According to ML-HSE, Cu1 F12 Fe2 Li2 Zn1 (Cc) has an ion-clamped dielectric constant of 2.31.
According to ML-r²SCAN, LiAc2RuO6 (P63) has an enthalpy of formation of -2.68 eV atom⁻¹.
According to ML-r²SCAN, Cd1 Mg4 O5 (I$\bar{4}$m2) has an average linear thermal expansion coefficient at 300 K of 5.3 ppm/°C.
According to ML-r2SCAN+U and HSE06, Ba3 O9 Sc1 U2 (Cm) has an ε$_{s}$ of 25.9.